Predictions of a model fitted to DFT:

When a-Ta0.9Hf0.1Te2.45/single-layer MoS2 is calculated with ML-r2SCAN with hybrid band edges (remark: a learned potential made the glass; this method failed a lab check), the band offset CBM(Ta0.9Hf0.1Te2.45) − CBM(MoS2) is 1.28 eV. We ran ML-r2SCAN with hybrid band edges on amorphous Mg0.9Ba0.1Se1 on 3C-SiC (remark: a learned potential made the glass; this method failed a lab check) and found that its band offset CBM(Mg0.9Ba0.1Se1) − CBM(3C-SiC) is 2.10 eV. When a-Si0.9Ga0.1O1.67N0.19/InAlAs2 is calculated with ML-r2SCAN with hybrid band edges (remark: a learned potential made the glass; this method failed a lab check), the band offset CBM(Si0.9Ga0.1O1.67N0.19) − CBM(InAlAs2) is 2.88 eV. When a-Hf0.6Sc0.4O1.8/Ga2AsSb is calculated with ML-r2SCAN with hybrid band edges (remark: a learned potential made the glass; this method failed a lab check), the band offset CBM(Hf0.6Sc0.4O1.8) − CBM(Ga2AsSb) is 2.54 eV. We ran ML-r2SCAN with hybrid band edges on a-Tm0.8Nb0.2O1.7/single-layer WS2 (remark: a learned potential made the glass; this method failed a lab check; 4f levels left out) and found that its band offset CBM(Tm0.8Nb0.2O1.7) − CBM(WS2) is 2.24 eV. We ran ML-r2SCAN with hybrid band edges on amorphous Lu0.6Ta0.4O1.9 on Ge (remark: a learned potential made the glass; this method failed a lab check) and found that its band offset CBM(Lu0.6Ta0.4O1.9) − CBM(Ge) is 2.50 eV. We ran ML-r2SCAN with hybrid band edges on a-Zr0.9Hf0.1O1.71N0.19/4H-SiC (remark: a learned potential made the glass; this method failed a lab check) and found that its band offset CBM(Zr0.9Hf0.1O1.71N0.19) − CBM(4H-SiC) is 0.08 eV. When a-Zn0.9Ta0.1O1.15/AlGaAs2 is calculated with ML-r2SCAN with hybrid band edges (remark: a learned potential made the glass; this method failed a lab check), the band offset CBM(Zn0.9Ta0.1O1.15) − CBM(AlGaAs2) is -0.87 eV. We ran ML-r2SCAN with hybrid band edges on a-Ba0.6La0.4O1.2/single-layer MoS2 (remark: a learned potential made the glass; this method failed a lab check) and found that its band offset CBM(Ba0.6La0.4O1.2) − CBM(MoS2) is 3.12 eV. When a-Dy0.7Ga0.3O0.91As0.39/GaN is calculated with ML-r2SCAN with hybrid band edges (remark: a learned potential made the glass; this method failed a lab check; 4f levels left out), the band offset CBM(Dy0.7Ga0.3O0.91As0.39) − CBM(GaN) is 0.88 eV. We ran ML-r2SCAN with hybrid band edges on a-B0.9Sc0.1O1.29N0.14/single-layer WS2 (remark: a learned potential made the glass; this method failed a lab check) and found that its band offset CBM(B0.9Sc0.1O1.29N0.14) − CBM(WS2) is 2.86 eV. When a-Al0.8Ti0.2O1.37N0.15/single-layer MoS2 is calculated with ML-r2SCAN with hybrid band edges (remark: a learned potential made the glass; this method failed a lab check), the band offset CBM(Al0.8Ti0.2O1.37N0.15) − CBM(MoS2) is 1.56 eV. We ran ML-r2SCAN with hybrid band edges on a-MgCaO2/GaN (remark: a learned potential made the glass; this method failed a lab check) and found that its band offset CBM(MgCaO2) − CBM(GaN) is 1.03 eV. We ran ML-r2SCAN with hybrid band edges on a-Ge2Sm2O7/SiGe (remark: a learned potential made the glass; this method failed a lab check; 4f levels left out) and found that its band offset CBM(Ge2Sm2O7) − CBM(SiGe) is 1.53 eV. We ran ML-r2SCAN with hybrid band edges on a-B0.6Ti0.4N1.13/3C-SiC (remark: a learned potential made the glass; this method failed a lab check) and found that its band offset CBM(B0.6Ti0.4N1.13) − CBM(3C-SiC) is 1.22 eV. We ran ML-r2SCAN with hybrid band edges on a-Ge0.7Y0.3O1.85/GaN (remark: a learned potential made the glass; this method failed a lab check) and found that its band offset CBM(Ge0.7Y0.3O1.85) − CBM(GaN) is 1.18 eV. When a-Al0.7Nb0.3O1.8/GaAs is calculated with ML-r2SCAN with hybrid band edges (remark: a learned potential made the glass; this method failed a lab check), the band offset CBM(Al0.7Nb0.3O1.8) − CBM(GaAs) is 1.36 eV. When a-Dy0.5Ca0.5O1.71N0.19/Si is calculated with ML-r2SCAN with hybrid band edges (remark: a learned potential made the glass; this method failed a lab check; 4f levels left out), the band offset CBM(Dy0.5Ca0.5O1.71N0.19) − CBM(Si) is 1.30 eV. We ran ML-r2SCAN with hybrid band edges on a-Ge0.9Hf0.1O1.22N0.52/Si (remark: a learned potential made the glass; this method failed a lab check) and found that its band offset CBM(Ge0.9Hf0.1O1.22N0.52) − CBM(Si) is 0.40 eV. When a-Am0.9Dy0.1O1.5/single-layer WSe2 is calculated with ML-r2SCAN with hybrid band edges (remark: a learned potential made the glass; this method failed a lab check; 4f levels left out), the band offset CBM(Am0.9Dy0.1O1.5) − CBM(WSe2) is 1.97 eV. We ran ML-r2SCAN with hybrid band edges on a-Y2O3/3C-SiC (remark: a learned potential made the glass; this method failed a lab check) and found that its band offset CBM(Y2O3) − CBM(3C-SiC) is 2.61 eV. When amorphous SiHfO4 on InAlAs2 is calculated with ML-r2SCAN with hybrid band edges (remark: a learned potential made the glass; this method failed a lab check), the band offset CBM(SiHfO4) − CBM(InAlAs2) is 2.50 eV. When a-GeZnO3/Si is calculated with ML-r2SCAN with hybrid band edges (remark: a learned potential made the glass; this method failed a lab check), the band offset CBM(GeZnO3) − CBM(Si) is -0.21 eV. When amorphous HfCaO3 on GaN is calculated with ML-r2SCAN with hybrid band edges (remark: a learned potential made the glass; this method failed a lab check), the band offset CBM(HfCaO3) − CBM(GaN) is 1.78 eV. We ran ML-r2SCAN with hybrid band edges on amorphous Sc0.8Mg0.2O1.4 on GaN (remark: a learned potential made the glass; this method failed a lab check) and found that its band offset CBM(Sc0.8Mg0.2O1.4) − CBM(GaN) is 1.70 eV. When amorphous Sc0.6Al0.4O1.5 on Ge is calculated with ML-r2SCAN with hybrid band edges (remark: a learned potential made the glass; this method failed a lab check), the band offset CBM(Sc0.6Al0.4O1.5) − CBM(Ge) is 2.86 eV. We ran ML-r2SCAN with hybrid band edges on a-Al0.9Nd0.1O0.91N0.39/InSb (remark: a learned potential made the glass; this method failed a lab check; 4f levels left out) and found that its band offset CBM(Al0.9Nd0.1O0.91N0.39) − CBM(InSb) is 2.98 eV. When a-Ge0.7Tm0.3O1.59N0.18/GaN is calculated with ML-r2SCAN with hybrid band edges (remark: a learned potential made the glass; this method failed a lab check; 4f levels left out), the band offset CBM(Ge0.7Tm0.3O1.59N0.18) − CBM(GaN) is 1.08 eV. When a-Al0.9Zn0.1O0.88N0.38/Si is calculated with ML-r2SCAN with hybrid band edges (remark: a learned potential made the glass; this method failed a lab check), the band offset CBM(Al0.9Zn0.1O0.88N0.38) − CBM(Si) is 0.97 eV. When amorphous Nb0.7Al0.3O2.2 on monolayer WSe2 is calculated with ML-r2SCAN with hybrid band edges (remark: a learned potential made the glass; this method failed a lab check), the band offset CBM(Nb0.7Al0.3O2.2) − CBM(WSe2) is -0.18 eV. When a-Ga0.5Ge0.5O1.5N0.17/Si is calculated with ML-r2SCAN with hybrid band edges (remark: a learned potential made the glass; this method failed a lab check), the band offset CBM(Ga0.5Ge0.5O1.5N0.17) − CBM(Si) is -0.18 eV. We ran ML-r2SCAN with hybrid band edges on a-Si0.6In0.4N1.2/GaN (remark: a learned potential made the glass; this method failed a lab check) and found that its band offset CBM(Si0.6In0.4N1.2) − CBM(GaN) is 0.06 eV.